Throughout this document, values are a machine-learned model's estimates of what the named functional would produce, not calculations or measurements. Some random noise has been added.

Q: What is the estimated HSE06 complex binding energy (sum of the two neutral formation energies minus that of the neutral pair) for Ge at a site normally held by Ga directly beside Ni at an interstitial site in β-Ga2O3? A: 0.08 eV.
[estimated HSE06] The binding energy (neutral pair relative to its separate neutral parts, positive if bound) for As on the O sublattice immediately neighbouring Bi on the O sublattice in SnO2 is 0.4 eV.
Evaluating the binding energy (cost of moving the two defects far apart, all species neutral) for C substituting for W paired with an extra O atom on the monolayer at nearest-neighbour distance in monolayer WS2 with estimated HSE06 gives 1.2 eV.
Within estimated HSE06, the pairing energy (isolated neutral defects minus neutral pair, positive if bound) for P occupying one Mo site with an interstitial vanadium atom as its nearest neighbour in MoS2 (P63/mmc) comes to about 3.4 eV.
The neutral-state binding energy obtained with estimated HSE06 for zinc-blende InP containing one W atom in an interstitial position and Cu occupying one In site as nearest neighbours is 1.8 eV.
For an interstitial W atom and an extra Ta atom between lattice sites in adjacent positions in the ZnS (F-43m) lattice, the binding energy (separated minus paired, all defects neutral) at the estimated HSE06 level of theory is about 3.1 eV.
The estimated HSE06 data give the binding energy (drop in energy from two distant neutral defects to one neutral pair) for the product of one Cr atom in an interstitial position falling into a vacant O site in HfO2 (Pca21) as 1.54 eV.
Entry for 4H-SiC containing Au at a site normally held by Si and an interstitial W atom as nearest neighbours: estimated HSE06 pair binding energy (energy of the isolated neutral defects minus that of the neutral pair) = 3.8 eV.
With estimated HSE06, the pair binding energy for the nearest-neighbour pair of one Bi atom in place of a host In atom and an interstitial Sc atom in zinc-blende InP (remark: all defects neutral) is 0.4 eV.
With exchange and correlation described by estimated HSE06, the pair binding energy (energy of the isolated neutral defects minus that of the neutral pair) for a complex of an extra Ag atom between lattice sites and Mo at a site normally held by Al at nearest-neighbour separation in Al2O3 (C2/m) is about 0.8 eV.
In the case of the nearest-neighbour pair of one Mn atom in an interstitial position and one Cl atom in place of a host O atom in cuprite Cu2O, the pair stabilization energy (energy saved by combining two neutral defects into a neutral complex) from estimated HSE06 is 1.24 eV.
